Rough figures, taken from calculations and perturbed at random.

We consider Sc-site Mg next to O-site N in cubic Sc2O3, for which the approximate DFT-HSE06 trap depth Ec − Et (+/0) is 3.3 eV.
With approximate DFT-HSE06, the E_bind for neutral pair from neutral constituents (energy released on pairing) for Se-site P next to the H interstitial in 2H-WSe2 is 2.57 eV.
Approximate DFT-HSE06 puts the substitutional impurity energy on the indium site in the bulk region of InP, referenced to the principal interface site for the B-on-Al or B-on-In substitutional defect at the interface of In0.5Al0.5As on (001) InP (1.43×10¹⁴ per cm²) at 0.2 eV.
For the energy of segregation from the silicon interior to the interface of Pb in place of Ge or Si at the interface of Si0.5Ge0.5 on Si(111) (0.65×10¹⁴ per cm²) (remark: the alloy is an ordered stand-in), approximate DFT-r2SCAN yields about -0.14 eV.
As for a substitutional Sb impurity next to a substitutional Sn impurity in Si, the E_bind for neutral pair from neutral constituents (energy released on pairing) with approximate DFT-HSE06 comes out at 0.48 eV.
Going by approximate r²SCAN+rVV10 with HSE06 band edges, the electron injection barrier for Re(0001)/matlockite-structured BiOCl(001) should be 0.60 eV.
The short answer is that the approximate DFT-HSE06 E_bind for neutral pair from neutral constituents (energy released on pairing) for a substitutional Si impurity next to the Li interstitial in Ge is -0.1 eV.
The approximate r²SCAN with HSE06 band edges functional places the electron injection barrier for Y2C deposited on InP(001) (remark: this method failed its lab check) at about 0.21 eV.
The approximate DFT-HSE06 result for the E_bind for neutral pair from neutral constituents (energy released on pairing) of B-site Be next to a N-on-B antisite in h-BN is 2.7 eV.
If approximate r²SCAN (VASP, relaxed) is used for the S-for-Si substitution in layer 4 of a-Ti0.33(Si,Ge)0.67/Si0.5Ge0.5 interface sample 4 (site 1, NN: 1 Ge + 3 Si), the resulting segregation energy ΔE_seg vs. bulk is -0.32 eV.
Result for a solid solution of technetium in gold at a temperature of 500 K, approximate DFT-r2SCAN level, solute segregation energy at the strongest trapping site: about -0.16 eV.
The value we adopt for the approximate DFT-HSE06 metastable trap depth Ec − Et (3-/4-) of Si on Y's site next to a vacancy of Y in cubic Y2O3 (Ia-3) (remark: the host may rearrange around Si_Y–v_Y(-4); Si_Y–v_Y(-4) may not be converged) is about 1.00 eV.
The approximate DFT-r2SCAN result for the vacancy–solute binding energy (positive values indicate attraction) of diffusion of the Pd_{Ir}-V_{Ir} complex in Ir is about 0.12 eV.
Approximate DFT-r2SCAN Em (3D, upper bound) for Al migration by the interstitial mechanism in HfZrO4 (Pc, ordered ferroelectric, charge +3): 3.5 eV.
For the Mg-on-Ga or Mg-on-In substitutional defect at the interface of In0.25Ga0.75As on (001) GaAs (1.56×10¹⁴ per cm²), approximate DFT-r2SCAN gives the relative energy (substituting for Ga in atomic layer 3 of GaAs, vs. main interface site) as 0.20 eV.
The approximate DFT-HSE06 E_bind for neutral pair from neutral constituents (energy released on pairing) for Ge-site Sb next to Ge-site Si in rutile GeO2 (P42/mnm) is about 0.3 eV.
The predicted trap level Et − Ev (2+/0) for Te on As's site next to a vacancy of As in zinc-blende AlAs (F-43m) (remark: Te_As–v_As can rearrange into a lower defect), using approximate DFT-r2SCAN, is about 0.69 eV.
Q: What is the approximate DFT-HSE06 metastable trap depth Ec − Et (2-/3-) for Ti-site Al next to Ti-site Mg in tetragonal SrTiO3 (I4/mcm) (remark: sensitive to the host's soft mode; the perfect host can distort, which the reference lacks)? A: about 2.33 eV.
